formula & symmetry & method & valence-band Fröhlich constant \\
\hline
tetragonal B2SeS2 & No. 109 & ML-r2SCAN & 0.292 \\
triclinic Pr2Nb2O7Br2 & No. 2 & ML-r2SCAN & 4.2 \\
orthorhombic RuFe2Si6 & No. 21 & ML-r2SCAN & 0.299 \\
orthorhombic strontium nitride fluoride & No. 33 & ML-r2SCAN & 7.5 \\
monoclinic CoSbO4 & No. 12 & ML-r2SCAN+U & 2.65 \\
monoclinic CaSi2O5 & No. 15 & ML-r2SCAN & 5.1 \\
triclinic KRbDy4Nb2O12 & No. 2 & ML-r2SCAN & 6.8 \\
orthorhombic La5Gd3O12 & No. 34 & ML-r2SCAN & 5.5 \\
α-NaFeO2-type KBiSe2 & - & ML-r2SCAN+rVV10 and r2SCAN & 3.6 \\
PO2F & Cc & ML-r2SCAN & 7.3 \\
Na3Sr3GaN4 & P63mc & ML-r2SCAN+rVV10 and r2SCAN & 3.07 \\
orthorhombic C2H2O4Hg & No. 19 & ML-r2SCAN+rVV10 and r2SCAN & 7.6 \\
orthorhombic calcium indate & No. 74 & ML-r2SCAN & 3.7 \\
tetragonal La2SeTeF2 & No. 99 & ML-r2SCAN & 2.19 \\
trigonal FeSn2(SN)6 & No. 147 & ML-r2SCAN+rVV10 and r2SCAN & 2.69 \\
monoclinic Li2S2O3 & No. 14 & ML-r2SCAN & 7.3 \\